Estimated by a model fitted to DFT

formula	space group	case	theory	migration barrier [eV]
zircon-type HfSiO$_4$	-	diffusion of interstitial argon, net charge 0	ML-estimated HSE06	0.22
Si	-	diffusion of interstitial titanium, singly negative	ML-predicted r2SCAN	1.63
InP (indium phosphide)	-	diffusion of interstitial hafnium, singly positive	ML-estimated HSE06	1.54
monoclinic ZrO$_2$	-	diffusion of interstitial nitrogen, singly negative	ML-predicted r2SCAN	1.95
zircon-type ZrSiO$_4$	-	diffusion of interstitial bromine, singly positive	estimated r2SCAN	0.28
4H-SiC	-	vacancy-mediated copper diffusion on the silicon sublattice, net charge 0	estimated r2SCAN	3.66
garnet Al$_5$Y$_3$O$_{12}$	-	diffusion of interstitial indium, triply positive	ML-r2SCAN	0.93
GaP	F-43m	Ta migration by the interstitial mechanism, zinc-blende, charge +1	ML-r2SCAN	1.46